La$_{12}$Gd$_2$Ni$_{14}$P$_5$ [P4$_2$/mnm] | ML-PBEsol | formation energy: -0.7 eV per atom
C$_5$H$_6$BrB$_3$ [P2$_1$/c] | ML-r2SCAN+rVV10 | formation energy: -0.1 eV per atom
Se$_{19}$H$_{18}$FNO [P2$_1$] | ML-r2SCAN+rVV10 | formation energy: -0.2 eV per atom
Ga$_5$Si$_2$As$_5$Se$_4$ [C222] | ML-r2SCAN+rVV10 | formation energy: -0.4 eV per atom
Mg$_4$Ag$_3$Ta [R$\bar{3}$m] | ML-r2SCAN | formation energy: 0.0 eV per atom
Sc2PtAs [P21/m] | ML-r2SCAN | formation energy: -1.3 eV per atom
Ta2MnSi3 [R3] | ML-r2SCAN | formation energy: -0.4 eV per atom
Ba$_6$Mg$_{10}$TaIn$_{10}$Ga$_3$ [P$\bar{3}$] | ML-r2SCAN | formation energy: -0.3 eV per atom
Ca$_2$Mg$_5$Ga$_3$ [P$\bar{4}$m2] | ML-r2SCAN | formation energy: -0.2 eV per atom
CeZr4AlFeSi3 [P2] | ML-r2SCAN | formation energy: -0.7 eV per atom
Ga$_7$Sn$_3$As$_2$Rh$_7$Au$_{15}$ [P3m1] | ML-r2SCAN | formation energy: -0.3 eV per atom
Sc2Mg6N [P-31m] | ML-r2SCAN | formation energy: -0.4 eV per atom
HfTi3Bi2As2 [P3m1] | ML-r2SCAN | formation energy: -0.7 eV per atom
NiZr$_4$Te$_8$ [P$\bar{3}$m1] | ML-r2SCAN | formation energy: -0.9 eV per atom
Sb$_4$Te$_4$SeS [R3] | ML-r2SCAN+rVV10 | formation energy: -0.2 eV per atom
C$_{13}$H$_{10}$BrNO [P$\bar{1}$] | ML-r2SCAN+rVV10 | formation energy: -0.1 eV per atom
Pd$_8$AlSi$_2$ [C2/m] | ML-r2SCAN | formation energy: -0.6 eV per atom
RhAl$_6$ [Cmmm] | ML-r2SCAN | formation energy: -0.3 eV per atom
Hf$_5$Ti$_{10}$Os$_{12}$ [P4$_2$/mmc] | ML-r2SCAN | formation energy: -0.7 eV per atom
Na$_3$La$_2$Co$_3$Se$_2$S$_7$ [P$\bar{1}$] | ML-rev-vdW-DF2 | formation energy: -1.1 eV per atom
Cu$_2$GaSn$_2$ [P6$_3$/mmc] | ML-r2SCAN | formation energy: 0.0 eV per atom
Cu2InAlSe4 [I-4] | ML-r2SCAN+rVV10 | formation energy: -0.6 eV per atom
Gd9TaMn2Ga9 [P-6] | ML-r2SCAN | formation energy: -0.5 eV per atom
MgPdIn$_4$ [I4/mcm] | ML-r2SCAN | formation energy: -0.3 eV per atom
ScZn$_{15}$CuMo$_2$ [R$\bar{3}$m] | ML-r2SCAN | formation energy: -0.1 eV per atom
Pb$_2$Co$_3$In$_{13}$ [Amm2] | ML-r2SCAN+rVV10 | formation energy: 0.0 eV per atom
HgMg$_3$O$_4$ [Pmn2$_1$] | ML-r2SCAN | formation energy: -2.2 eV per atom
DyAl$_2$Pd$_4$Ga [R$\bar{3}$m] | ML-r2SCAN | formation energy: -0.9 eV per atom
ThVRu$_2$ [Pmma] | ML-r2SCAN | formation energy: -0.3 eV per atom
LaIr$_3$ [R$\bar{3}$m] | ML-r2SCAN+rVV10 | formation energy: -0.6 eV per atom
kesterite Ag$_2$ZnSiSe$_4$ | ML-r2SCAN+rVV10 | formation energy: -0.5 eV per atom
Rb4PuF10 [P-421c] | ML-r2SCAN | formation energy: -3.1 eV per atom